Neural-network predictions for possibly hypothetical materials.

Q: What does ML-r2SCAN meta-GGA give for Ba₂OS (Pmmn, No. 59)?
A: The infrared intensity IIR of the strongest IR-active phonon is 633 km/mol.

Q: What does ML-r2SCAN meta-GGA give for BiIn₇ (I4/mmm, No. 139)?
A: The atomic volume is 27.2 Å^3/atom.

Task: estimate the ML-r2SCAN+rVV10 result for CuTaTe₃ (P2₁/m, No. 11).
Answer: vibrational Helmholtz energy A_vib at 50 K 21.8 meV per atom

Task: estimate the ML-HSE06 hybrid DFT result for Si24Ni3RuW2 (Ibam).
Answer: bandgap calculated with spin–orbit coupling (SOC) 0.04 eV

Task: estimate the ML-r2SCAN meta-GGA result for Ag₂As₄Ca (P3̄, No. 147).
Answer: total solar absorptance of an opaque surface 57.9 %

Q: What does ML-r2SCAN+rVV10 give for Au₂Bi₄PdPt (Amm2, No. 38)?
A: The density of states at the Fermi energy including spin-orbit interaction is 0.430 per eV per atom.

Task: estimate the ML-r2SCAN meta-GGA result for Ca5Au2In (I4/mcm).
Answer: color coordinate L* 85.1

Q: What does ML-r2SCAN+rVV10 give for Al₂GeNb₂SiTe₉ (Cm, No. 8)?
A: The stiffness matrix element C33 is 53 GPa.

Q: What does ML-r2SCAN+rVV10 give for SnS₂ (0001) covered by Ni₃S₂ (101̄1)?
A: The shortest film–substrate distance is 2.24 Å.

Q: What does ML-r2SCANh give for As₂CaGa₂O (R3m, No. 160)?
A: The atomic volume is 20.4 Å^3/atom.

Q: What does ML-r2SCAN meta-GGA give for BaCaCoN2 (C2/m)?
A: The vibrational Helmholtz energy A_vib at 600 K is -104 meV per atom.

Task: estimate the ML-r2SCAN meta-GGA result for Ca₂₄CoGe₃Pd₂₀ (Cmmm, No. 65).
Answer: density of states at the Fermi energy 0.325 per eV per atom